Estimates, from a fitted model

Columns: ML-estimated longitudinal sound velocity v_L [mm/μs]; ML-estimated total thermal conductivity [W m⁻¹ K⁻¹]; ML-estimated linear thermal expansion coefficient [ppm/K]; ML-estimated volume per atom [Å³ per atom]; ML-estimated formation enthalpy [eV/atom]
Ce3Tl2Cl11, 3.23 0.73 21.8 28.7 -2.34
SrLi<sub>0.6</sub>Ag<sub>0.4</sub>Sb, 3.87 1.58 17.7 27.9 -0.93
K<sub>8</sub>Zn<sub>17.44</sub>Cu<sub>0.56</sub>Sb<sub>28</sub>, 3.44 1.46 18.1 28.4 -0.23
SmSbPd, 4.14 1.99 12.7 23.4 -1.21
ZrSnTe<sub>3</sub>, 2.88 1.00 13.1 31.1 -0.73
KEu<sub>2</sub>Sn<sub>2</sub>F<sub>15</sub>, 3.76 1.91 15.4 15.74 -3.35
AgScO0.2Se1.8, 4.04 0.80 14.4 21.0 -1.34
Sc5SiS4, 7.1 23.6 12.3 18.08 -1.89
CuBiSe<sub>0.8</sub>Mo<sub>0.2</sub>O, 3.57 0.83 15.9 17.36 -0.72
Te<sub>2</sub>NO, 2.73 2.53 19.9 21.7 -0.02
Na<sub>4</sub>Si<sub>2</sub>O<sub>5</sub>, 6.2 2.81 18.6 13.03 -2.58
Pr<sub>0.4</sub>Sm<sub>0.6</sub>, 2.85 7.7 12.4 33.8 -0.07
Zr<sub>4</sub>VNiSb<sub>3</sub>P<sub>2</sub>, 5.4 2.55 9.9 19.04 -0.96
Ba<sub>0.92</sub>Ni<sub>4</sub>Sb<sub>3.63</sub>Sn<sub>8.37</sub>, 4.13 19.5 14.1 22.8 -0.33
P6<sub>3</sub> Y<sub>3</sub>NiAlSe<sub>7</sub>, 4.22 1.06 11.5 22.9 -1.59
Sb1.85Bi0.15Te3, 3.00 1.18 16.8 32.1 -0.13
Pb<sub>2</sub>SiCl<sub>2</sub>O<sub>3</sub>, 3.19 1.04 17.8 19.42 -1.91
SnCl<sub>4</sub>, 2.45 1.25 28.6 31.7 -1.07
HfGe<sub>12</sub>, 4.52 14.2 12.1 19.66 -0.09
Be2.99La0.01Sb0.86Bi1.14, 4.08 5.7 14.4 18.16 0.03
Y<sub>6</sub>Sb<sub>2</sub>Ru, 4.31 2.43 12.5 26.9 -0.76
ZnCr2GeAs4, 4.73 4.73 9.4 19.77 -0.24
HoNi0.8Co0.2Sb, 4.53 2.11 11.6 20.7 -0.92
Nb<sub>5</sub>Pd, 5.3 25.0 7.9 17.30 -0.12
Ia-3d Mg<sub>3</sub>Ga<sub>2</sub>(GeO<sub>4</sub>)<sub>3</sub>, 7.2 4.39 7.1 10.29 -2.44